CeNd4O8 (Cmcm)
functional: ML-DFT (r2SCAN)
formation energy from the elements: -3.66 eV per atom

ZnSiO3 (Cm), O vacancy, in the growth that favours it most
functional: ML-r2SCAN with HSE06 band edges
remark: further charges may be stable
formation energy with the Fermi level at midgap: 1.43 eV